Estimated by a model fitted to DFT

formula & space group & system & method & result \\
\hline
InGaZnO4 & P2/m & B on Ga's site next to interstitial O, an ordered alloy & ML-estimated HSE06 & pairing energy ($\mathrm{B_{Ga}}^{0}$ + $\mathrm{O_{i}}^{0}$ → ($\mathrm{B_{Ga}}$-$\mathrm{O_{i}}$)$^{0}$, energy released on pairing) 0.62 eV \\
c-indium sesquioxide & - & substitutional Mg impurity at the In site neighboring interstitial O ($\mathrm{Mg_{In}}$–$\mathrm{O_{i}}$) & ML-HSE06 & pairing energy (Fermi energy at the conduction band edge, energy released on pairing) 0.18 eV \\